# Output of a DFT surrogate for materials that may not exist (not calculations)

* Ta3Mn4Ga [P4/mmm]: ML-r2SCAN lowest plasmon energy 20.2 eV
* Ba₂PdZn₃In₄ intermetallic [P4̄m2]: ML-r2SCAN lowest plasmon energy 10.5 eV